Rough figures, taken from calculations and perturbed at random.

The approximate HSE06 solute energy within Al$_{0.25}$Ga$_{0.75}$N referenced to that within GaN for In in place of Al or Ga at the interface of Al0.25Ga0.75N on GaN(0001) (2.85×10¹⁴ per cm²) is -0.1 eV.
Approximate HSE06 + spin-orbit coupling | the Al$_{0.6875}$Ga$_{0.3125}$As–Ge heterointerface grown on Ge(110) | hole barrier from the first layer into the second layer | -1.18 eV
If you need the metastable E(+1/+2) - E$_{VBM}$ for a pair made of a F interstitial defect and a substitutional P impurity at the C site in 4H-silicon carbide (remark: P_C–F_i(+2) is lower with its parts further apart), approximate HSE06 gives about 0.93 eV.
Within the approximate r2SCAN approximation, the ΔE$_{seg}$ (GaN bulk → interface) for cadmium sitting on gallium or indium sites where the In$_{0.25}$Ga$_{0.75}$N layer meets the underlying GaN(0001) (2.85×10¹⁴ per cm²) (remark: a nearly equal site gives another shift) takes the value -0.20 eV.
This section concerns a substitutional Ti impurity at the Hf site in ferroelectric orthorhombic hafnia, whose E(−2/−1) - E$_{VBM}$ in approximate HSE06 is 5.43 eV.
For the solute-vacancy binding energy (positive when binding is favorable) of diffusion of the Cu$_{\mathrm{Au}}$-V$_{\mathrm{Au}}$ complex in fcc gold, approximate r2SCAN yields -0.05 eV.
Based on approximate r2SCAN+rVV10, the work of separation for BaZnOS(010) [Cmcm]/ZnSb(001) [Pbca] is estimated at 0.45 J/m2.
The short answer is that the approximate HSE06 metastable E(−3/−2) - E$_{VBM}$ for a pair made of a substitutional Ge impurity at the Si site and a substitutional C impurity at the Si site in β-silicon nitride (No. 176) is 5.32 eV.
Here the work of separation for the C-terminated WC(0001) (tungsten carbide structure)/In(101) interface is given by approximate r2SCAN+rVV10 as 2.77 J/m2.
